These notes report only estimates from a machine-learned model of what the named methods would give, not calculations or measurements. Some random noise has been added.

ML-HSE06 puts the binding energy (positive if they attract) (between neutral defects) for interstitial Pt next to interstitial Zn in diamond cubic Si (Fd-3m) at about 0.7 eV.
Here the binding energy (positive if they attract) (between neutral defects) for a pair made of a silver substitutional and a zinc interstitial defect in Si is given by ML-HSE06 as 1.9 eV.
Within the ML-r2SCAN+rVV10 approximation, the work of separation (relaxed, with the impurity staying on whichever surface gives the lower energy) for the Sn(100)/HfO2(001) (baddeleyite type) stack with 9.5e14 Zr atoms per square centimetre between the layers (remark: this method failed a lab check: a work of adhesion's change between two substrates) takes the value about 2.2 J/m2.
[ML-HSE06] The binding energy (positive if they attract) (between neutral defects) for a vacancy of Hf next to Pt on Hf's site in HfZrO4 (Pc, an ordered alloy) is about 0.9 eV.
ML-HSE06 association energy (positive means attraction) for neutral pair from neutral constituents for Se(Sb)–W(Ga) in gallium(III) antimonide (GaSb): 0.63 eV.
This section concerns an overlayer of NiAl(110) on rhenium diboride-type ReB2(10-10) with 0.56 ML of S at the buried interface (remark: not checked against measurements), whose relaxed work of separation in ML-r2SCAN is about 0.29 J/m2.
Evaluating the interfacial dopant segregation energy for an extra Cr atom between lattice sites at the interface of YPd3 (relaxed from COD 1522384) on Ge(001) (remark: an idealized interface) with ML-r2SCAN gives about -1.14 eV.
Property: segregation energy; system: In on a host lattice site located at the SiGe(110)/ErSb boundary (remark: an idealized interface); ML-r2SCAN value: -1.59 eV.
The E_b (neutral defects, positive means attraction) for a complex of substitutional boron and substitutional copper in Ge, according to ML-HSE06, is about 0.0 eV.
Evaluating the pair binding energy (neutral defects, isolated defects minus complex) for a B interstitial defect complexed with Sb replacing S (B_{i}–Sb_{S}) in 2H-WS2 (P63/mmc) with ML-HSE06 gives 1.27 eV.
When an overlayer of TiN(001) on MnP-type NiGe(210) with B at a dose of 1.0e15 cm^-2 at the buried interface (remark: this method has passed no lab check, and failed one on pairs that react) is treated with ML-r2SCAN+rVV10, the relaxed work of separation (impurity left on the energetically preferred surface) is 1.8 J/m2.
Using ML-HSE06, we find that the complex binding energy (> 0 is attractive) for neutral defects for the complex formed by Li in an interstitial position and Ta in an interstitial position in cuprite (red copper oxide) is 1.5 eV.
Next is a substitutional As atom at an interface site in the Y2In (relaxed from COD 1539401)/Si(001) stack (remark: an idealized interface), where ML-r2SCAN puts the interfacial dopant segregation energy at -1.4 eV.
For the total vacancy-dopant binding energy of the vacancy-centred Zn2As2V cluster in diamond-cubic Ge (Fd$\bar{3}$m) (remark: all defects neutral), ML-HSE06 yields 5.1 eV.
The binding energy Eb (isolated defects minus complex) for neutral defects for Br on O's site next to Re on Si's site in HfSiO4 (I41/amd), according to ML-HSE06, is 5.5 eV.
This section concerns a complex of substitutional N on the O site and a vacant Ti site in rutile (titanium dioxide), whose complex binding energy for neutral defects (> 0 is attractive) in ML-HSE06 is 3.1 eV.
[ML-r2SCAN+rVV10] The work of separation after relaxation for the interface between Au(111) and CuAl2-type Ta2Si(112) containing 4.6 atoms/nm² of N (remark: this method has passed no lab check, and failed one on pairs that react) is 2.0 J/m2.
